Calculated results with some random noise added

Formula & System & Theory & Remark & Result \\
\hline
monoclinic HfO2 & nearest-neighbor pair of the oxygen vacancy and substitutional carbon on the oxygen sublattice & approximate HSE06 & - & binding energy evaluated at mid-gap 1.56 eV \\
wurtzite AlN & Y_Al-V_Al pair & approximate HSE06 & Y_Al–v_Al can rearrange into a lower defect; v_Al can rearrange into a lower defect & binding energy (positive if they attract) (Y_Al(0) + v_Al(-2) → Y_Al–v_Al(-2)) 0.32 eV \\
4H-SiC & Si on C's site next to interstitial C & approximate HSE06 & - & binding energy (positive if they attract) (Si_C(0) + C_i(0) → Si_C–C_i(0)) 0.91 eV \\
wurtzite GaN & Mn_Ga-V_Ga pair & approximate HSE06 & - & binding energy (positive if they attract) (Mn_Ga(-1) + v_Ga(-1) → Mn_Ga–v_Ga(-2)) 1.22 eV \\
silicon & one F atom in an interstitial position and the Au-on-Si substitution on neighbouring sites & approximate HSE06 & - & binding energy (positive if they attract) (Au_Si(0) + F_i(+1) → Au_Si–F_i(+1)) 0.51 eV \\